Estimates, from a fitted model

# ML-estimated dielectric constant; ML-estimated highest zone-center phonon frequency [cm⁻¹]; ML-estimated enthalpy of formation [eV/atom]; ML-estimated bulk modulus B [GPa]; ML-estimated thermal conductivity λ [W/(m K)]
LiMg0.83O4PZn0.17 | 7.3 1200 -2.8 100 2.77
NaSrVO4 | 10 880 -2.8 63 2.51
DyYbO3 (Pnma) | 21 620 -3.8 160 3.31
YbTiNbO6 | 27 880 -3.4 160 2.93
PRhO4 | 6.8 1100 -1.8 90 12.2
Nd6Cu3Sn3W2O24 | 19 800 -2.6 140 1.87
BaIr2F4 | 8 490 -2.1 80 4.19
ZrV2H2O6 | 16 1700 -2.5 140 3.62
EuLa2O4 (Pnma) | 23 500 -3.6 100 1.93
CuTa2O6 | 28 900 -2.6 200 4.89
Ba4HfZr3S12 | 70 430 -2.1 73 1.15
Ba4FeN3O | 24 810 -1.2 48 1.14
Ba1.97K0.03TbNbCe0.018O6.04 | 41 800 -3.4 140 2.40
K2NaNbW3S10 | 12 480 -1.0 32 1.31
CoSePtO6 | 10 780 -0.9 120 6.0
Ba2SO5 | 10 1200 -2.7 59 1.95
ZnCoLaO4 | 19 680 -2.4 150 3.13
AgTa0.2Nb0.8O3 | 210 820 -2.1 150 1.27
Li3TlP3F19 | 6.8 880 -2.8 18 1.06
Cs0.7Rb0.3HgBr3 | 12 220 -1.2 16 0.273
V5In3As2O22 | 9 1000 -2.0 55 2.85
ordered Hf0.5Zr0.5Se2 (Pbcn) | 39 250 -1.5 35 3.15
Cu0.28Sr0.72MnO3 | 15 700 -2.3 120 2.23
BaHo2CdO5 | 18 640 -3.2 120 1.69
Tb0.75Yb0.25H3O3 (P63/m) | 12 3400 -2.1 71 2.75
K3Si(OH)S3·H2O (P-1) | 6.6 2300 -1.4 19 0.95
Ca2NiSi2O7 | 11 1000 -3.0 110 2.71
RbCd4SbS7 | 13 360 -0.72 32 0.70
Sr5Nb2Sb2O15 | 25 850 -2.9 130 1.49
Rb2Ho2B2TeO10 | 12 1200 -2.7 110 1.57
Ca1.96Ba0.04O3 | 11 720 -2.7 100 3.94
Ba1.8Sr0.2YbTaCe0.018O6.04 | 31 760 -3.5 140 2.99